Estimated by a model fitted to DFT

Within ML-estimated HSE06, F on C's site next to O on C's site in 4H-SiC (remark: shallow levels aren't counted) is found to have an energy of the +5/+3 transition above the valence band top of 0.17 eV.
Within estimated HSE06, Lu at a Hf site next to N substituting for O in polar orthorhombic HfO2 (remark: shallow levels aren't counted) is found to have a ε(+1/0) referenced to the valence band edge of 1.97 eV.
Within surrogate HSE06, C migration by the vacancy mechanism in AlAs in F-43m (zinc-blende, on As's site, paired with a vacancy of As, charge +2) is found to have a migration barrier of 2.69 eV.
Within surrogate HSE06, a Be_Al substitution next to a P_Al substitution in wurtzite AlN (remark: shallow levels aren't counted) is found to have a transition level for +1/-1 relative to the VBM of 4.4 eV.
Within ML-estimated HSE06, an extra Cu atom between lattice sites and the Sr_La substitutional defect side by side in hexagonal La2O3 in P-3m1 is found to have a binding energy (positive if they attract) (Fermi level at the conduction band's bottom) of 0.1 eV.
Within ML-estimated HSE06, the Ta_Zr-Co_i complex in Hf0.5Zr0.5O2 in hafnia's polar orthorhombic form, with Hf and Zr in alternate (001) planes (remark: shallow levels aren't counted) is found to have an energy of the +2/+1 transition above the valence band top of 4.02 eV.
Within ML-HSE06, one Mg atom in place of a host C atom with Cd substituting for C as its nearest neighbour in C in Fd-3m (remark: shallow levels aren't counted) is found to have a transition level below conduction band (0/-1) of 2.58 eV.
Within ML-estimated HSE06, the nearest-neighbour configuration of substitutional As on the N site and the F-on-N substitution in wurtzite GaN in P63mc (remark: shallow levels aren't counted) is found to have a distance of the +2/0 level below the conduction band of 0.83 eV.
Within ML-HSE06, mobile interstitial Cr carrying total charge 0 in monoclinic ZrO2 is found to have a migration barrier of 2.35 eV.
The Fe_Al-Te_O complex in α-Al2O3 was studied in ML-predicted HSE06 (remark: shallow levels aren't counted), where its ε(0/-1) above the valence band maximum equals 4.45 eV.
Li on Be's site next to P on O's site in wurtzite BeO in P63mc was studied in ML-estimated HSE06 (remark: shallow levels aren't counted), where its transition level above valence band (+1/0) equals 2.36 eV.
Al on Ce's site next to Ge on Ce's site in fluorite CeO2 was studied in surrogate HSE06 (remark: shallow levels aren't counted), where its transition level above valence band (+1/-1) equals 0.99 eV.
Within estimated HSE06, one Zn atom in place of a host B atom immediately neighbouring Be substituting for B in h-BN in P63/mmc (remark: shallow levels aren't counted) is found to have a transition level above valence band (+1/0) of 0.21 eV.
Within ML-HSE06, In on the Si sublattice with a single C atom replacing N as its nearest neighbour in beta-Si3N4 in P63/m is found to have an association energy for C_N(+1) + In_Si(0) → C_N–In_Si(+1) of 0.94 eV.
The Cu-on-Sc substitution with the F_O substitutional defect as its nearest neighbour in bixbyite Sc2O3 was studied in ML-predicted HSE06, where its binding energy associated with Cu_Sc(0) + F_O(+1) → Cu_Sc–F_O(+1) equals 0.49 eV.
A nearest-neighbor pair of phosphorus on the oxygen site and substitutional lithium on the magnesium sublattice in rock-salt MgO was studied in estimated HSE06, where its binding energy in the neutral charge state equals 2.89 eV.
Re on Zn's site next to Y on In's site in InGaZnO4 in P2/m (an ordered alloy) was studied in ML-estimated HSE06 (remark: shallow levels aren't counted), where its thermodynamic +3/+2 level above the valence band equals 1.68 eV.
Sb_Zn bound to a nearest-neighbour Zn vacancy [-1] in ZnSe (zinc-blende) was studied in ML-r2SCAN, where its migration energy equals 1.56 eV.
Within estimated r2SCAN, migration of interstitial Y in SrTiO3 in I4/mcm (tetragonal, charge +3) is found to have a kinetic barrier to long-range diffusion of 1.65 eV.
Be on Al's site next to Mg on Al's site in rhombohedral perovskite LaAlO3 was studied in ML-predicted HSE06, where its complex binding energy with E_F at the valence band's top equals 0.22 eV.
Within surrogate r2SCAN, As hopping via vacancies in Si in Fd-3m (diamond-cubic, on Si's site, paired with a vacancy of Si, charge +1) is found to have a long-range migration barrier of 1.07 eV.
Potassium replacing a silicon atom next to a C_i interstitial in HfSiO4 in I41/amd was studied in estimated HSE06 (remark: shallow levels aren't counted), where its -2/-3 transition level relative to the CBM (downward) equals 2.3 eV.
Within surrogate HSE06, P on Si's site next to S on O's site in α-quartz SiO2 is found to have a fixed-charge binding energy for P_Si(-1) + S_O(0) → P_Si–S_O(-1) of 1.2 eV.
Cu on Zn's site next to Sb on Zn's site in wurtzite ZnO was studied in ML-predicted HSE06, where its binding energy when E_F lies at the valence band's top equals -0.01 eV.
Na at a site normally held by Ga and one W atom in place of a host Ga atom side by side in monoclinic Ga2O3 was studied in ML-estimated HSE06 (remark: shallow levels aren't counted), where its ε(+1/0) − E_V equals 2.6 eV.
Within ML-r2SCAN, interstitial K atoms, q = +1 in CaF2 in Fm-3m (fluorite-type) is found to have a hopping barrier for long-range diffusion of 2.05 eV.
Within estimated r2SCAN, Hf on interstitial sites, q = +2 in WSe2 (bulk 2H) is found to have an energy barrier for diffusion (excluding formation) of 1.74 eV.
Within surrogate HSE06, the C_i-Cl_i complex in cuprite Cu2O (remark: shallow levels aren't counted) is found to have a +1/0 transition level relative to the CBM (downward) of 0.98 eV.
The Be_Si-F_Ge pair in zinc-blende SiGe (an ordered alloy) was studied in ML-HSE06 (remark: shallow levels aren't counted), where its ε(+1/0) − E_V equals 0.72 eV.
Interstitial vanadium diffusion in zinc-blende BAs (q = +3) was studied in surrogate HSE, where its migration barrier equals 2.35 eV.
F on O's site next to interstitial Co in rutile GeO2 in P42/mnm was studied in ML-HSE06, where its binding energy associated with F_O(+1) + Co_i(+3) → F_O–Co_i(+4) equals -1.06 eV.
The F_O-Te_O pair in bixbyite In2O3 in Ia-3 was studied in estimated HSE06, where its fixed-charge binding energy for F_O(+1) + Te_O(+2) → F_O–Te_O(+3) equals -0.31 eV.